At the ML model of a dielectric-dependent hybrid + spin-orbit coupling level, the AgNbO3/CaZrO3 heterojunction, pseudomorphic on SrTiO3(001) (remark: this method failed a lab check) shows a valence band offset Ev(AgNbO3) − Ev(CaZrO3) of 1.27 eV.
At the ML-r2SCAN+rVV10 level, monoclinic AlSiS4H (space group P2_1/c) shows a G of 15.7 GPa.
According to ML-hybrid DFT (HSE06), the (010) face of orthorhombic GaSc5Ba3Se2O10 (space group Pca2_1) (from the bulk band edges) has an IP of 4.80 eV.
According to ML-DFT (r2SCAN), hexagonal Zn3Pd2NiZr3 (space group P-62m) has a plasma frequency ωp of 3.43 eV.
According to ML-RPBE, the (10-11) face of trigonal Hg2Li7 (space group P-3m1) has a DFT-RPBE adsorption energy E_ads of H of -0.26 eV.
According to ML-hybrid DFT (HSE06), monoclinic SnFe3S4O16 (space group C2/c) has an estimated bandgap of 3.61 eV.
At the ML-hybrid DFT (HSE06) level, a V_As center in monoclinic CaAgAsO4F (space group C2/c) (remark: further charges may be stable) shows a (0/−) defect level above the top of the valence band of 1.52 eV.
At the ML-hybrid DFT (HSE06) level, melt-quenched amorphous Ge4As14Se82 (at.%) (remark: a learned potential made the glass) shows an estimated band gap Eg excluding band-tail states of 2.20 eV.
At the ML-r2SCAN+rVV10 level, melt-quenched amorphous As27Sb12Se61 (at.%) (remark: a learned potential made the glass) shows a ρ of 4.66 g/cc.
According to ML-HSE06 + spin-orbit coupling, the Ga0.25In0.75As/Al0.625Ga0.375As0.75Sb0.25 heterojunction, pseudomorphic on AlP0.25Sb0.75(001) (remark: this method failed a lab check) has a valence band offset Ev(In0.75Ga0.25As) − Ev(Al0.625Ga0.375As0.75Sb0.25) of -0.06 eV.
According to ML-r2SCAN with HSE06 band edges, a Hf_i center in tetragonal HfSrO3 (space group I4/mcm) (at the allowed chemical potentials that minimize its formation energy) (remark: further charges may be stable) has a defect formation energy with EF halfway between the VBM and CBM of 1.29 eV.
According to an ML model of a dielectric-dependent hybrid + spin-orbit coupling, the SrHfO3/CaZrO3 heterojunction, pseudomorphic on Ba0.5Sr0.5Zr0.5Ti0.5O3(001) (remark: this method failed a lab check) has a valence band offset Ev(SrHfO3) − Ev(CaZrO3) of -0.05 eV.
According to ML-r2SCAN+rVV10, the (001) surface of ZrSnBi (space group P4/nmm) has a workfunction of 4.68 eV.
According to ML-r2SCAN+rVV10, the (310) surface of La6SnP4 (space group Cmcm) has a workfunction of 3.03 eV.
At the ML-r2SCAN with HSE06 band edges level, the Pd5B2/CdZnTe2(001) interface (remark: this method failed a lab check) shows an electron Schottky barrier of 0.75 eV.
At the ML-r2SCAN+rVV10 level, melt-quenched amorphous (SnO2)0.494(Ga2O3)0.176(ZnO)0.329 (remark: a learned potential made the glass) shows an energy of formation of -1.78 eV per atom.
According to ML-DFT (r2SCAN), the Co(In) alloy at 500 K has a grain-boundary segregation free energy ΔG_seg of -0.68 eV.
At the ML-r2SCAN+rVV10 with HSE06 band edges level, Ru(0001)/ML SnSe2 (remark: this method failed a lab check) shows an electron Schottky barrier of 0.31 eV.
According to ML-DFT (r2SCAN), orthorhombic CuGd3 (space group Pnma) has an estimated bandgap of 0.00 eV.
According to ML-r2SCAN+rVV10 with HSE06 band edges, the tetragonal BaTiO3(100)/hexagonal MoTe2(0001) heterojunction has a valence band offset Ev(BaTiO3) − Ev(MoTe2) of -1.71 eV.
At the ML-r2SCAN+rVV10 level, amorphous Ge46Al34Mo13Zr7 oxide (remark: a learned potential made the glass) shows an energy of formation of -2.39 eV per atom.
According to ML-r2SCAN+rVV10, two-layer NaBiO2 (remark: this method failed a lab check) has a work of separation of 0.392 J m⁻².
At the ML-r2SCAN with HSE06 band edges level, the YAg/c-BN(001) interface (remark: this method failed a lab check) shows an electron Schottky barrier of 3.29 eV.
According to ML-hybrid DFT (HSE06), orthorhombic Dy2YS4 (space group Pnma) (remark: without LO-TO splitting) has an ω_max(Γ) of 329 cm⁻¹.
According to ML-r2SCAN with HSE06 band edges, a H_i center in tetragonal Pd2La2O5 (space group P4_2/m) (at the allowed chemical potentials that minimize its formation energy) (remark: further charges may be stable) has a defect formation energy with EF halfway between the VBM and CBM of 1.23 eV.
At the ML-DFT (r2SCAN) level, rhombohedral Zr3Si (space group R-3m) shows a resistivity ρ at 300 K of 74 uOhm cm.
According to ML-DFT (r2SCAN), the (11-20) surface of YAlN2 (space group R-3m) has an IP of 3.31 eV.
According to ML-r2SCAN+D3, melt-quenched amorphous Ga12Si15Se73 (at.%) (remark: a learned potential made the glass) has a ΔEf of -0.31 eV per atom.
At the ML-HSE06 + spin-orbit coupling level, the Ga0.4375In0.5625As/Zn0.6875Hg0.3125Se heterojunction, pseudomorphic on InP(110) (remark: this method failed a lab check) shows a conduction band offset Ec(Hg0.3125Zn0.6875Se) − Ec(In0.5625Ga0.4375As) of -0.03 eV.
At the ML-DFT (r2SCAN) level, monoclinic AuSc3Si3 (space group C2/m) shows a plasma frequency ωp of 2.27 eV.
According to ML-PBEsol + spin-orbit coupling, monoclinic Ag32Al8CeLa7 (space group C2) has a resistivity ρ at 300 K of 71 uOhm cm.
At the ML-DFT (r2SCAN) level, K2Na2BeP2 (space group R-3m) (at 300 K) shows a lattice thermal conductivity without isotope scattering of 2.22 W/(m·K).